Surrogate-model predictions

With estimated HSE06 hybrid DFT, we obtain for the La–Ag complex (La_Hf–Ag_Hf) in polar orthorhombic HfO2 (Pca2_1) (remark: shallow levels aren't counted) an E_c − ε(-2/-3) of 4.04 eV.

With estimated HSE06 hybrid DFT, we obtain for the Cl–P complex (Cl_i–P_C) in 4H-SiC a binding energy for neutral pair from neutral constituents (positive if bound) of 2.04 eV.

With ML-estimated HSE06 hybrid DFT, we obtain for the Li–Al complex (Li_i–Al_Si) in α-quartz SiO2 a binding energy for neutral pair from neutral constituents (positive if bound) of 7.39 eV.

With surrogate HSE06 hybrid DFT, we obtain for the Y–As complex (Y_Zr–As_Zr) in monoclinic ZrO2 (remark: shallow levels aren't counted) an ε(+1/0) − E_v of 0.53 eV.

With ML-estimated HSE06 hybrid DFT, we obtain for the Fe–Ba complex (Fe_Al–Ba_Al) in α-Al2O3 (R-3c) a binding energy for (Ba_Al-Fe_Al) (q = +3) formed from Ba_Al (q = +1) + Fe_Al (q = +2) (positive if bound) of 0 eV.

Calculations on Hf migration by the interstitial mechanism in Si (Fd-3m) (diamond-cubic, charge +2) with ML-predicted HSE06 hybrid DFT yield a migration barrier of 2.04 eV.

With surrogate HSE06 hybrid DFT, we obtain for the Cr–Y complex (Cr_i–Y_Ti) in rutile TiO2 (P4_2/mnm) a binding energy for neutral pair from neutral constituents (positive if bound) of 2.94 eV.

With ML-estimated HSE06 hybrid DFT, we obtain for the Cu–Ag complex (Cu_i–Ag_La) in hexagonal La2O3 (P-3m1) a binding energy for (Ag_La-Cu_i) (q = +2) formed from Ag_La (q = 0) + Cu_i (q = +2) (positive if bound) of 0.83 eV.

Calculations on the Li–Cu complex (Li_i–Cu_Ga) in β-Ga2O3 with ML-estimated HSE06 hybrid DFT (remark: shallow levels aren't counted) yield an ε(0/-1) − E_v of 2.21 eV.

Calculations on the Y–C complex (Y_Ga–C_Ga) in wurtzite GaN (P6_3mc) with ML-HSE06 hybrid DFT yield a binding energy for (C_Ga-Y_Ga) (q = 0) formed from C_Ga (q = +1) + Y_Ga (q = 0) + e⁻ (positive if bound) of 0.75 eV.

Calculations on Te on As's site next to interstitial K in zinc-blende GaAs (F-43m) with estimated HSE06 hybrid DFT yield a binding energy for neutral pair from neutral constituents (positive if bound) of -0.2 eV.

Calculations on B interstitial migration in α-quartz GeO2 (charge state +3) with estimated HSE06 hybrid DFT yield a migration barrier of 0.91 eV.

Calculations on the Ga–Re complex (Ga_i–Re_In) in InGaZnO4 (P2/m) (atomically ordered alloy) with ML-estimated HSE06 hybrid DFT yield a binding energy for (Re_In-Ga_i) (q = +5) formed from Re_In (q = +2) + Ga_i (q = +3) (positive if bound) of -1.41 eV.

With surrogate r2SCAN meta-GGA, we obtain for Ag interstitial migration in ordered ferroelectric HfZrO4 (charge state 0) a migration barrier of 1.43 eV.

With ML-HSE06 hybrid DFT, we obtain for the H–Ba complex (H_i–Ba_Be) in wurtzite BeO (P6_3mc) a binding energy for (Ba_Be-H_i) (q = -1) formed from Ba_Be (q = 0) + H_i (q = -1) (positive if bound) of 0.64 eV.

With ML-estimated HSE06 hybrid DFT, we obtain for the I–Ga complex (I_O–Ga_Sn) in rutile SnO2 a binding energy for neutral pair from neutral constituents (positive if bound) of 3.35 eV.